{"compound": "monoclinic BiWO4F", "space_group": "C2/m", "system": "T = 300 K", "method": "ML-r²SCAN", "κ_lat without phonon-isotope scattering [W m⁻¹ K⁻¹]": 0.93}
{"compound": "triclinic Ba3MgB16AsN17", "space_group": "P-1", "system": "T = 300 K", "method": "ML-r2SCAN+rVV10", "κ_lat without phonon-isotope scattering [W m⁻¹ K⁻¹]": 17.2}